Estimated by a model fitted to DFT

estimated HSE06 run on Al2O3 (C2/m), 0 state of vacancy-mediated Se_O (V_O partner), θ-phase finished: energy barrier for diffusion (excluding formation) = 4.44 eV
estimated HSE06 run on wurtzite BeO, Se on O's site next to Ti on Be's site finished: binding energy of the neutral pair = 0.87 eV
surrogate HSE06 run on HfO2 (Pca21), single W atom replacing Hf and a vacancy on the O sublattice side by side finished: binding energy for W_Hf(-3) + v_O(-1) → W_Hf–v_O(-4) = 1.78 eV
ML-HSE06 run on β-Si3N4, Ti_Si-C_i pair (remark: shallow levels aren't counted) finished: ε(+1/0) − E_V = 1.94 eV